# A fitted model's guesses for materials that may not exist (not calculations)

- triclinic CaSi$_2$O$_5$, Fe$_{Si}$ center, defect formation energy minimized over growth conditions: ML-r²SCAN with HSE06 band edges (remark: further charges may be stable) formation energy with Fermi level in mid gap 0.19 eV
- rhombohedral ordered In$_{0.5}$Al$_{0.5}$Sb (R3m), Si$_{Al}$ center, defect formation energy minimized over growth conditions: ML-r²SCAN+rVV10 with HSE06 band edges (remark: further charges may be stable) formation energy with Fermi level in mid gap 0.98 eV